* C10H10BrO5Ti [P-1]: ML-r²SCAN+rVV10 formation energy per atom -0.58 eV atom⁻¹
* trigonal Ca$_2$Ba$_3$O$_5$ [P3]: ML-HSE06 hybrid DFT formation energy per atom -2.64 eV atom⁻¹
* Ta3Ti2V4ReC7 [Fmmm]: ML-r2SCAN meta-GGA formation energy per atom -0.65 eV atom⁻¹
* triclinic CrCaO [P$\bar{1}$]: ML-r2SCAN meta-GGA formation energy per atom -1.85 eV atom⁻¹
* rhombohedral Mo$_3$Co$_9$Er$_2$Se$_{16}$ [R$\bar{3}$]: ML-r2SCAN meta-GGA formation energy per atom -0.60 eV atom⁻¹
* SrHfSc3Ga2Ni4Sn10 [P3m1]: ML-DFT (PBEsol) formation energy per atom -0.48 eV atom⁻¹
* Zr24IrO47 [P1]: ML-r2SCAN meta-GGA formation energy per atom -3.60 eV atom⁻¹
* orthorhombic Co$_5$Sc$_2$B$_4$ [Fmmm]: ML-r2SCAN meta-GGA formation energy per atom -0.45 eV atom⁻¹
* monoclinic Bi6IrSe3S2 [C2/m, No. 12]: ML-r²SCAN+rVV10 formation energy per atom -0.26 eV atom⁻¹
* Ag2Se [C2/m]: ML-r2SCAN meta-GGA formation energy per atom -0.10 eV atom⁻¹
* tetragonal Sn$_2$InS$_4$ [I$\bar{4}$2d]: ML-r²SCAN+rVV10 formation energy per atom -0.49 eV atom⁻¹
* CdMo2F14 [R-3]: ML-r²SCAN+U+rVV10 formation energy per atom -2.51 eV atom⁻¹